# Output of a DFT surrogate for materials that may not exist

[ML-r²SCAN] NiSi3 (Cmce): reflectance (λ = 450 nm) = 57.9 %